# Estimates from a network trained on simulations for materials that may not exist

[ML-r²SCAN with HSE06's shift] amorphous Ga32Si24S44 (remark: a learned potential made the glass; this method failed a lab check): estimated optical band gap (Tauc) = 1.51 eV
[ML-r²SCAN with HSE06's shift] melt-quenched amorphous Mg0.57La0.43Ox (remark: a learned potential made the glass; this method failed a lab check): estimated optical band gap (Tauc) = 4.96 eV
[ML-r²SCAN with HSE06's shift] melt-quenched amorphous hafnium boron magnesium oxynitride (Hf0.65B0.2Mg0.15O1.23N0.347) (remark: a learned potential made the glass; this method failed a lab check): estimated optical band gap (Tauc) = 4.14 eV
[ML-r²SCAN with HSE06's shift] melt-quenched amorphous Hf–Te–Se (36 at.% Hf, 38 at.% Te and 26 at.% Se) (remark: a learned potential made the glass; this method failed a lab check): estimated optical band gap (Tauc) = 1.74 eV
[ML-r²SCAN with HSE06's shift] melt-quenched amorphous Hf0.5Al0.41Nb0.09Ox (remark: a learned potential made the glass; this method failed a lab check): estimated optical band gap (Tauc) = 4.50 eV
[ML-r²SCAN with HSE06's shift] amorphous Co69Ti31 oxide (remark: a learned potential made the glass; this method failed a lab check): estimated optical band gap (Tauc) = 3.83 eV
[ML-r²SCAN with HSE06's shift] melt-quenched amorphous zirconium magnesium oxynitride (Zr0.68Mg0.32O1.222N0.305) (remark: a learned potential made the glass; this method failed a lab check): estimated optical band gap (Tauc) = 3.77 eV
[ML-r²SCAN with HSE06's shift] amorphous Ge43Nb31La13Al13 oxide (remark: a learned potential made the glass; this method failed a lab check): estimated optical band gap (Tauc) = 4.65 eV
[ML-r²SCAN with HSE06's shift] melt-quenched amorphous silicon boron aluminum oxynitride (Si0.49B0.37Al0.14O0.984N0.507) (remark: a learned potential made the glass; this method failed a lab check): estimated optical band gap (Tauc) = 5.44 eV
[ML-r²SCAN with HSE06's shift] amorphous Si69Al24Cr7 oxynitride with 15% N (remark: a learned potential made the glass; this method failed a lab check): estimated optical band gap (Tauc) = 4.89 eV
[ML-r²SCAN with HSE06's shift] melt-quenched amorphous Ta0.42Al0.36Ti0.22Ox (remark: a learned potential made the glass; this method failed a lab check): estimated optical band gap (Tauc) = 4.41 eV
[ML-r²SCAN with HSE06's shift] amorphous As40Sb36Se24 (remark: a learned potential made the glass; this method failed a lab check): estimated optical band gap (Tauc) = 0.56 eV
[ML-r²SCAN with HSE06's shift] melt-quenched amorphous Al0.71Ta0.29Ox (remark: a learned potential made the glass; this method failed a lab check): estimated optical band gap (Tauc) = 5.00 eV
[ML-r²SCAN with HSE06's shift] melt-quenched amorphous Si0.71Y0.16La0.13Ox (remark: a learned potential made the glass; this method failed a lab check): estimated optical band gap (Tauc) = 6.56 eV
[ML-r²SCAN with HSE06's shift] amorphous Ge36In19Se45 (remark: a learned potential made the glass; this method failed a lab check): estimated optical band gap (Tauc) = 0.53 eV
[ML-r²SCAN with HSE06's shift] amorphous Ta45Nb30Ba25 oxide (remark: a learned potential made the glass; this method failed a lab check): estimated optical band gap (Tauc) = 4.59 eV
[ML-r²SCAN with HSE06's shift] melt-quenched amorphous Pb0.59Y0.36Zr0.05Ox (remark: a learned potential made the glass; this method failed a lab check): estimated optical band gap (Tauc) = 2.74 eV
[ML-r²SCAN with HSE06's shift] melt-quenched amorphous Al0.6Ti0.34Si0.03La0.03Ox (remark: a learned potential made the glass; this method failed a lab check): estimated optical band gap (Tauc) = 4.34 eV
[ML-r²SCAN with HSE06's shift] amorphous Al60Cu19Si13Ba8 oxide (remark: a learned potential made the glass; this method failed a lab check): estimated optical band gap (Tauc) = 4.53 eV
[ML-r²SCAN with HSE06's shift] amorphous B47Si40Hf13 oxide (remark: a learned potential made the glass; this method failed a lab check): estimated optical band gap (Tauc) = 6.65 eV
[ML-r²SCAN with HSE06's shift] melt-quenched amorphous Te–Se (19 at.% Te and 81 at.% Se) (remark: a learned potential made the glass; this method failed a lab check): estimated optical band gap (Tauc) = 1.09 eV
[ML-r²SCAN with HSE06's shift] melt-quenched amorphous Sr0.46Zr0.33Te0.21Ox (remark: a learned potential made the glass; this method failed a lab check): estimated optical band gap (Tauc) = 4.18 eV
[ML-r²SCAN with HSE06's shift] melt-quenched amorphous TaHfBaOx (Ta:Hf:Ba = 79:17:4) (remark: a learned potential made the glass; this method failed a lab check): estimated optical band gap (Tauc) = 4.72 eV
[ML-r²SCAN with HSE06's shift] melt-quenched amorphous In–Ge–Te–Se (23 at.% In, 20 at.% Ge, 53 at.% Te and 4 at.% Se) (remark: a learned potential made the glass; this method failed a lab check): estimated optical band gap (Tauc) = 0.63 eV